Task: estimate the ML-r2SCAN+rVV10 with HSE06 band edges result for 1L h-BN/TaS2 (remark: this method failed a lab check).
Answer: electron barrier 4.0 eV

Q: What does ML-r2SCAN+rVV10 with HSE06 band edges give for 1L MoSi2N4/TaC(100) (remark: this method failed a lab check)?
A: The electron barrier is 0.0 eV.

Q: What does ML-r2SCAN+rVV10 with HSE06 band edges give for monolayer WSSe (S side down) on graphite (remark: this method failed a lab check)?
A: The electron barrier is 0.5 eV.

Q: What does ML-r2SCAN+rVV10 with HSE06 band edges give for 1L α-In2Se3 (octahedral In down)/Ga(010) (remark: this method failed a lab check)?
A: The electron barrier is -0.3 eV.